Estimates for ideal, clean interfaces

When the cubic LaPt2(110)/cubic Sc3InN(110) interface is calculated with estimated r2SCAN+rVV10, the work of separation is 2.8 J/m².
When Co(0001) on Ti-ended Ti2GaC(0001) (211 MAX structure) is calculated with estimated r2SCAN+rVV10 (remark: this method has passed no lab check, and failed one on pairs that react), the work of separation is 4.9 J/m².
When the D0a TaNi3(001)/2H-AgAlO2(11-20) interface is calculated with estimated r2SCAN+rVV10 (remark: this method failed a lab check: work of separation), the work of separation is 1.8 J/m².
We ran estimated r2SCAN+rVV10 on the rhombohedral RbLaO2(10-14)/orthorhombic P(010) interface and found that its work of separation is 0.5 J/m².
When the cubic BaMoO3(100)/fcc Pd(111) interface is calculated with estimated r2SCAN+rVV10, the work of separation is 2.2 J/m².
We ran estimated r2SCAN+rVV10 on Rh(001) on Ru-terminated RuSi(111) (remark: this method has passed no lab check, and failed one on pairs that react) and found that its work of separation is 4.1 J/m².
When the tetragonal AgAlSe2(101)/cubic BAs(110) interface is calculated with estimated r2SCAN+rVV10, the work of separation is 0.8 J/m².
When Fm-3m ThN(100) on P4/nmm PrOI(001) is calculated with estimated r2SCAN+rVV10 (remark: this method failed a lab check: work of separation), the work of separation is 0.5 J/m².